ML estimates for materials that may not exist:

ML-DFT (r2SCAN) run on hexagonal RbCr3S3 in P6_3/m finished: formation energy = -0.99 eV atom⁻¹
ML-hybrid DFT (HSE06) run on tetragonal Ag2CdIn2S5(001) slab in I-42d, from the bulk band edges finished: ionization energy = 5.96 eV
an ML model of a dielectric-dependent hybrid+SOC run on NaTa0.75Sb0.25O3–PbTiO3 heterointerface, strained to SrTiO3 (001) (remark: this method failed a lab check) finished: hole barrier from NaTa0.75Sb0.25O3 into PbTiO3 = -1.68 eV
ML-HSE06+SOC run on Al0.3125Ga0.6875As0.875P0.125/In0.8125Al0.1875As0.125P0.875 on In0.75Al0.25As(001) (remark: this method failed a lab check) finished: hole barrier from Al0.3125Ga0.6875As0.875P0.125 into In0.8125Al0.1875As0.125P0.875 = 0.42 eV
an ML model of a dielectric-dependent hybrid+SOC run on β-(Al0.75Ga0.25)2O3–β-Al0.5In0.25Ga1.25O3 heterointerface, strained to β-AlGaO3 (001) (remark: this method failed a lab check) finished: hole barrier from β-Al1.5Ga0.5O3 into β-Al0.5In0.25Ga1.25O3 = -0.41 eV
ML-r2SCAN+rVV10 run on IrMoP4C6O6F26 in P1 finished: formation energy = -2.06 eV atom⁻¹
ML-r2SCAN+rVV10 run on Ca (111) deposited on Ca-terminated orthorhombic perovskite-structured CaSnO3 (010) (remark: this method failed a lab check) finished: work of interfacial separation per unit area = 1.39 J/m2
ML-PBEsol, from the Fermi surface run on rhombohedral TlHo2Te3 in R3m finished: ⟨ħω_p⟩ = 2.76 eV
ML-r2SCAN, quasi-harmonic to first order run on triclinic Sn2TeMoAu2S10 in P1 finished: direction-averaged linear expansion coefficient α_L(300 K) computed with the r2SCAN functional = 13.7 ×10⁻⁶ K⁻¹
ML-r2SCAN with HSE06 band edges run on Cr3Ga–ZnTe (001) interface (remark: this method failed a lab check) finished: Schottky barrier height for electrons = 1.37 eV
ML-DFT (r2SCAN) run on ScSi on In2AsP(001) finished: interfacial energy = -0.32 J/m2
ML-r2SCAN+D3 run on a-As21Te41Se38 (remark: a learned potential made the glass) finished: estimated band gap (tail states excluded) = 1.16 eV
an ML model of a learned potential run on a-Si11Te21Se68 finished: mass density (ρ) = 4.22 g cm⁻³
ML-DFT (r2SCAN) run on monoclinic Ca2ScSbO6 in P2_1/c, neutral oxygen-site vacancy (VO), O-rich conditions finished: E_form = 4.74 eV
ML-r2SCAN+rVV10 with HSE06 band edges run on tetragonal SnO2 (110) covered by tetragonal Sr2ZnN2 (001), lattice match 2 finished: hole barrier from Sr2ZnN2 into SnO2 = 3.08 eV
an ML model of the study of adsorption in HSE06 (starting from r2SCAN's structures) run on NiGa3As2O2 in P-4m2, (114) surface finished: S adsorption energy (HSE06) = -0.35 eV
ML-DFT (r2SCAN) run on orthorhombic La2Pt3Zn5 in Cmc2_1 finished: bulk modulus = 100 GPa
ML-r2SCAN+rVV10 with HSE06 band edges run on cubic InP (110) covered by SnSe (010) (Cmcm) finished: hole barrier from SnSe into InP = 0.67 eV
ML-r2SCAN+rVV10 run on hexagonal Zr4Bi2S in P6/mmm finished: G = 54 GPa
ML-r2SCAN+rVV10 run on BeAl2Cd2Bi4Te12 in Pm (remark: without LO-TO splitting) finished: highest Γ-point phonon frequency = 508 cm^-1
ML-r2SCAN+rVV10 run on hexagonal Mg3Sr3Bi2N2 in P6_3/mmc, T = 300 K finished: monoisotopic lattice thermal conductivity = 2.87 W/mK
ML-r2SCAN+rVV10 with HSE06 band edges run on AgMgScSe3 in R3m, Se on Sc's site, in the growth that favours it most (remark: further charges may be stable) finished: formation energy for E_F in the middle of the band gap = 1.53 eV
ML-DFT (r2SCAN) run on Ge14Sn3N12 in R3, neutral Ge vacancy, Ge-rich finished: E_form = 0.93 eV
ML-DFT (r2SCAN) run on rhombohedral Hf3TaNb5Zn18Rh17 in R-3m finished: bare plasma frequency ω_pl = 2.60 eV